Machine-learning estimates, not calculations

Q: What does ML-estimated HSE06 give for the complex formed by yttrium incorporated on the cerium sublattice and phosphorus incorporated on the oxygen sublattice in ceria (CeO$_2$) (remark: shallow levels aren't counted)?
A: The (+2/0) transition level below the conduction band is 1.39 eV.

Task: estimate the ML-HSE06 result for the complex formed by an oxygen self-interstitial and an interstitial lithium atom in baddeleyite (ZrO$_2$) (remark: shallow levels aren't counted).
Answer: (+2/+1) double donor level below the conduction band 4.5 eV

Q: What does ML-estimated HSE06 give for the complex formed by a nitrogen self-interstitial and sodium incorporated on the aluminum sublattice in AlN (remark: shallow levels aren't counted)?
A: The (0/−1) acceptor level below the conduction band is 3.77 eV.

Q: What does ML-predicted HSE06 give for the complex formed by zirconium incorporated on the hafnium sublattice and niobium incorporated on the hafnium sublattice in monoclinic HfO$_2$ (remark: shallow levels aren't counted)?
A: The (+1/0) donor level below the conduction band is 1.94 eV.

Task: estimate the ML-estimated HSE06 result for the complex formed by zirconium incorporated on the silicon sublattice and boron incorporated on the silicon sublattice in β-Si$_3$N$_4$ (remark: shallow levels aren't counted).
Answer: (−2/−3) triple acceptor level below the conduction band 0.19 eV

Q: What does ML-HSE06 give for the complex formed by fluorine incorporated on the oxygen sublattice and carbon incorporated on the oxygen sublattice in A-La$_2$O$_3$ (remark: shallow levels aren't counted)?
A: The (0/−1) acceptor level below the conduction band is 1.98 eV.

Task: estimate the surrogate HSE06 result for the complex formed by an interstitial fluorine atom and molybdenum incorporated on the gallium sublattice in monoclinic Ga$_2$O$_3$ (remark: shallow levels aren't counted).
Answer: (+2/+1) double donor level below the conduction band 2.75 eV

Q: What does ML-predicted HSE06 give for the complex formed by an interstitial nitrogen atom and platinum incorporated on the silicon sublattice in 4H-SiC (remark: shallow levels aren't counted)?
A: The (0/−1) acceptor level below the conduction band is 1.65 eV.

Task: estimate the ML-HSE06 result for the complex formed by hafnium incorporated on the aluminum sublattice and boron incorporated on the aluminum sublattice in alpha-Al$_2$O$_3$ (R$\bar{3}$c) (remark: shallow levels aren't counted).
Answer: (−1/−2) double acceptor level below the conduction band 0.74 eV

Task: estimate the surrogate HSE06 result for the complex formed by tungsten incorporated on the zirconium sublattice and antimony incorporated on the hafnium sublattice in HfZrO$_4$ (Pc) (compositionally ordered alloy) (remark: shallow levels aren't counted).
Answer: (+3/+2) triple donor level below the conduction band 2.51 eV